| Crystal | Space group | Method | Remark | Result |
|---|---|---|---|---|
| Al2B2Co2Fe | Immm | ML-r2SCAN meta-GGA | - | v_F,rms 3.34 ×10⁵ m/s |
| ZrVC4 | C2/m | ML-r2SCAN+rVV10 | - | elastic stiffness C12 111 GPa |
| Hf9Ti2Ni6Hg6 | P-3c1 | ML-r2SCAN meta-GGA | - | (ρλ)_max (worst transport axis) 43.1 ×10⁻¹⁶ Ω m² |
| Ir4Ni4Pt6Si8V | Cmmm | ML-r2SCAN meta-GGA | probably metallic, and in good metals electrons carry most of the heat | κ_ph,min 1.03 W/m·K |